Machine-learning estimates, not calculations

Compound; Functional; Work of separation [J m⁻²]
AgCl(100) (Fm-3m) covered by SrTiO3(100) (Pm-3m); estimated r2SCAN+rVV10; 1.05